Estimated by a model fitted to DFT

* rock-salt MgO, substitutional gallium on the magnesium sublattice beside arsenic in place of one oxygen atom: estimated HSE06 binding energy of the +6 complex -1.31 eV
* β-Ga2O3, S_O substitutional defect next to I substituting for O: surrogate HSE06 (remark: shallow levels aren't counted) location of ε(+3/+1) above the valence band edge 1.42 eV
* hafnon (HfSiO4), interstitial Be next to interstitial Cu: ML-HSE06 (remark: shallow levels aren't counted) energy of the +3/+1 transition above the valence band top 4.26 eV
* zinc-blende AlAs, nearest-neighbour pair of a single Fe atom replacing Al and In at a site normally held by Al: ML-estimated HSE06 neutral complex dissociation energy 0.06 eV
* monoclinic HfO2, nearest-neighbour configuration of an interstitial Li atom and Be substituting for Hf: ML-estimated HSE06 binding energy for Be_Hf(+1) + Li_i(+1) → Be_Hf–Li_i(+2) 0.99 eV
* α-quartz SiO2, C_i defect immediately neighbouring the Zr_Si substitutional defect: ML-predicted HSE06 binding energy (positive if they attract) (Fermi level at mid-gap) 0.72 eV
* CaF2 in Fm-3m, nearest-neighbour pair of As at a site normally held by F and P at a site normally held by F: ML-HSE06 binding energy for As_F(0) + P_F(+1) → As_F–P_F(+1) 4.2 eV
* wurtzite GaN, complex of the Na_Ga substitutional defect and Mg on the Ga sublattice at nearest-neighbour separation: ML-estimated HSE06 binding energy, neutral complex from neutral partners 0.82 eV
* tetragonal GeO2, Ta substituting for Ge beside N on the O site: estimated HSE06 (remark: shallow levels aren't counted) ε(+6/+1) referenced to the valence band edge 0.15 eV
* cubic Y2O3 in Ia-3, Cl_i interstitial beside Si on the Y site: surrogate HSE06 (remark: shallow levels aren't counted) position of the +3/+2 level above the VBM 0.33 eV
* GaSb in F-43m, Ba_Ga bound to a nearest-neighbour Ga vacancy carrying total charge -2, zinc-blende: surrogate r2SCAN migration barrier 2.08 eV
* wurtzite AlN in P63mc, complex of a Ge_Al substitution and an extra, interstitial Co atom: ML-predicted HSE06 complex binding energy, Ge_Al(+1) + Co_i(+2) → Ge_Al–Co_i(+3) -1.32 eV
* monoclinic ZrO2 in P21/c, indium atom occupying a zirconium site paired with a Be_i interstitial: surrogate HSE06 binding energy of the neutral pair 3.81 eV
* zinc-blende GaAs in F-43m, arsenic on the gallium site next to substitutional titanium on the gallium sublattice: estimated HSE06 binding energy associated with As_Ga(+1) + Ti_Ga(0) → As_Ga–Ti_Ga(+1) 0.21 eV
* rutile SnO2 in P42/mnm, Si on the Sn sublattice and K on the Sn sublattice on neighbouring sites: estimated HSE06 (remark: shallow levels aren't counted) +2/+1 charge-state transition energy above the VBM 0.19 eV
* zinc-blende CdTe, Nb on the Cd site paired with a Cd vacancy with charge +1: ML-r2SCAN migration enthalpy 1.58 eV
* Hf0.5Zr0.5O2 in hafnia's polar orthorhombic form, with Hf and Zr in alternate (001) planes, complex of N replacing an O atom and substitutional P on the Hf sublattice: estimated HSE06 (remark: shallow levels aren't counted) 0/-2 ionization level above the VBM 4.59 eV
* β-Si3N4 in P63/m, Ga_N-V_N complex: surrogate HSE06 defect-pair binding energy for Ga_N(0) + v_N(0) → Ga_N–v_N(0) 2.01 eV
* TiO2 in P42/mnm, interstitial W in the +4 charge state, rutile: ML-predicted r2SCAN migration energy 1.75 eV
* bixbyite In2O3 in Ia-3, interstitial Mn with Li on the In sublattice as its nearest neighbour: ML-HSE06 binding energy associated with Li_In(-2) + Mn_i(+3) → Li_In–Mn_i(+1) 3.99 eV
* Al2O3 in R-3c, migration of interstitial Mn, corundum, charge +2: ML-predicted r2SCAN diffusion barrier 3.5 eV
* crystalline InGaZnO4, with Ga and Zn ordered in rows, N at an interstitial site adjacent to the Zn-on-Ga substitution: ML-HSE06 binding energy (positive if they attract) (Zn_Ga(-1) + N_i(0) → Zn_Ga–N_i(-1)) 0.15 eV
* zinc-blende InP in F-43m, Sr_In-V_In pair: ML-HSE06 fixed-charge binding energy (q = -3) -0.09 eV
* SiC, Mo atom at an interstitial site [+2], 4H: estimated HSE06 hopping barrier for long-range diffusion 3.17 eV
* zincite (ZnO), first-neighbour pair formed by an empty Zn lattice site and one As atom in place of a host O atom: ML-HSE06 energy released by the reaction As_O(+1) + v_Zn(0) → As_O–v_Zn(+1) 4.75 eV
* LaAlO3 in R-3c, Pt(i) with charge +2, rhombohedral: estimated HSE06 migration enthalpy 2.43 eV
* cubic Sc2O3 in Ia-3, one K atom in place of a host Sc atom directly beside Nb on the Sc sublattice: ML-HSE06 (remark: shallow levels aren't counted) transition level above valence band (0/-1) 4.3 eV
* bulk 2H-WS2, Ga_W-V_W pair: ML-predicted HSE06 (remark: shallow levels aren't counted) -2/-3 level, VBM-referenced 0.92 eV
* bulk hexagonal BN, C_N-Cl_N complex: surrogate HSE06 complex binding energy for total charge -1 0.59 eV
* cuprite Cu2O, substitutional As on the O site adjacent to S at a site normally held by O: surrogate HSE06 (remark: shallow levels aren't counted) transition level below conduction band (0/-1) 1.06 eV
* antiferrodistortive SrTiO3, nearest-neighbour pair of a single Na interstitial and S substituting for O: ML-predicted HSE06 (remark: shallow levels aren't counted) +7/+5 level, VBM-referenced 1.07 eV
* diamond-cubic Ge, Te_Ge-O_i pair: ML-estimated HSE06 pair binding energy at total charge +2 0.11 eV